Source of all values: a machine-learned model estimating the named method's output, not calculations or measurements. Some random noise has been added.

The ML-estimated HSE06 defect-pair binding energy for an extra Au atom between lattice sites next to one Hf atom in place of a host Si atom in SiGe (remark: all defects neutral) is about 2.13 eV.
Modelling Au substituting for B immediately neighbouring a single Co atom replacing B in zinc-blende BAs with ML-estimated HSE06, one finds that the neutral-pair binding energy is 1.20 eV.
Evaluating the relaxed separation work (lower of the values for leaving the impurity on the film or on the substrate) for an overlayer of In(101) on ζ-Fe2N-type Mo2C(111) with S at 12.2 atoms per nm² at the buried interface (remark: not checked against measurements) with ML-estimated r2SCAN gives about 1.2 J/m2.
With exchange and correlation described by ML-estimated r2SCAN, the separation energy per unit area (after relaxation, impurity kept on the side that minimizes the energy) for the interface between Pt(001) and MgO(110) (rock salt structure) containing H at a coverage of 1/3 ML (remark: not checked against measurements) is 1.37 J/m².
The entry for a layer of Ni(001) on a substrate of Y2SiO5(001) (X2 oxyorthosilicate structure) with Zr impurities at 1.2e15 cm⁻² sandwiched between them (remark: this method failed a lab check: a work of adhesion's change between two substrates) records the ML-estimated r2SCAN+rVV10 impurity-modified work of separation as 2.2 J/m².
For the Co_Si substitutional defect with Cr occupying one Ge site as its nearest neighbour in SiGe (F-43m), ML-estimated HSE06 gives the binding energy (neutral pair relative to its separate neutral parts, positive if bound) as about 1.0 eV.
The value we adopt for the ML-estimated r2SCAN segregation energy per dopant atom of Zn at an interstitial site at the plane of contact between Au and Ge(001) (remark: an idealized interface) is about -2.48 eV.
Applied to Rh(111) on X1 oxyorthosilicate-type La2SiO5(100) with N at a dose of 5.7e14 cm^-2 where the two meet (remark: not checked against measurements), ML-estimated r2SCAN gives the relaxed separation work (lower of the values for leaving the impurity on the film or on the substrate) as 0.6 J/m2.
For an extra Ni atom between lattice sites immediately neighbouring a single Ge atom replacing Si in orthorhombic Si2N2O, the binding energy (cost of moving the two defects far apart, all species neutral) at the ML-estimated HSE06 level of theory is 1.01 eV.
